a-SiO₂/Ba₃Al interface
functional: ML-DFT (r2SCAN)
remark: a learned potential made the glass
unrelaxed interfacial separation energy per unit area: 2.75 J m⁻²

orthorhombic Cu₃TaTe₂Se₂ in Cmm2
functional: ML-r²SCAN and r²SCAN+rVV10
static dielectric constant κ: 8.0

cubic KPF₆ (potassium hexafluorophosphate) in Fm-3m
functional: ML-DFT (r2SCAN)
estimated electronic band gap: 7.64 eV

Si3Cu7In2 in P4/mmm
functional: ML-DFT (r2SCAN)
modulus of rigidity: 41.9 GPa